Machine-learning estimates, not calculations

compound & theory & remark & work of separation [J m⁻²] \\
\hline
P63/mmc V2AlC(0001) on Cmc21 K2Se3(100) & ML-estimated r²SCAN+rVV10 & this method failed a lab check: work of separation & 3.22 \\
TiRu(100) (Pm-3m)/HfRu(100) (Pm-3m) interface & ML-estimated r²SCAN+rVV10 & - & 5.57 \\
Ti2GaN(0001) (P6_3/mmc)/ZnP2(001) (P4_32_12) interface & ML-estimated r²SCAN+rVV10 & this method failed a lab check: work of separation & 2.78 \\
AlB2(10-12) (P6/mmm)/Mg3Sb2(10-11) (P-3m1) interface & ML-estimated r²SCAN+rVV10 & this method failed a lab check: work of separation & 0.89 \\
Ta2N(10-10) (P-31m)/Rh2O3(001) (Pbcn) interface & ML-estimated r²SCAN+rVV10 & this method failed a lab check: work of separation & 4.5 \\
P-6m2 TaN(11-20) on I4/mcm Nb5Si3(101) & ML-estimated r²SCAN+rVV10 & - & 4.54 \\
HfTe5(010) (Cmcm)/BaO2H2(001) (P2_1/c) interface & ML-estimated r²SCAN+rVV10 & this method failed a lab check: work of separation & 0.28 \\
Fd-3m YIr2(110) on P-43m Cu3VSe4(100) & ML-estimated r²SCAN+rVV10 & this method failed a lab check: work of separation & 1.93 \\